Estimates, from a fitted model

Re: ML-estimated melting temperature of Cs3PrBr6
It's 1004 kelvin. Re: ML-estimated incompressibility of monoclinic ScRb₃I₆ (P2₁/c)
It's 13.0 GPa. Re: ML-estimated formation enthalpy of potassium hexabromohafnate (K₂HfBr₆)
It's -1.91 eV/atom. Re: ML-estimated lattice thermal conductivity of Ba₀.₀₀₆Ti₀.₀₁₄Sn₀.₉₉Te
It's 5.7 W/mK. Re: ML-estimated a-axis lattice constant of Cr0.14In0.67Sb0.55Bi1.65Te4 (R-3m)
It's 4.366 ångströms. Re: ML-estimated energy gap of rhombohedral Mn₀.₉Pd₀.₁CO₃ (R3̄c)
It's 0.42 eV. Re: ML-estimated formation enthalpy of orthorhombic CeCaO₃ (Pnma)
It's -3.53 eV/atom. Re: ML-estimated ε_0 of InFeGe₂O₇
It's 12.2. Re: ML-estimated lattice thermal conductivity of SnTb₂Se₅
It's 0.89 W/mK. Re: ML-estimated C44 of cubic Hf₀.₉₆Y₀.₀₄O₁.₉₀₉ (space group Fm3̄m)
It's 68 GPa. Re: ML-estimated energy gap of PdSn₂Ba₂O₈
It's 2.6 eV. Re: ML-estimated elastic stiffness c_11 of Mo3Sb5.4Te1.6 (Im-3m)
It's 180 GPa. Re: ML-estimated melting temperature of MnOSi
It's 1382 kelvin. Re: ML-estimated energy gap of SrLu2Se4
It's 1.9 eV. Re: ML-estimated energy gap of triclinic GdC₂SCl₇O₈ (P1̄)
It's 4.8 eV. Re: ML-estimated Debye temperature θ_D of Sn₅FeLu
It's 240 K.